Machine-learning estimates for possibly hypothetical materials (not first-principles results).

When trigonal InVMo2O8 (space group P-3m1) is calculated with ML-r²SCAN, the energy span of the magnon dispersion is 8.7 meV.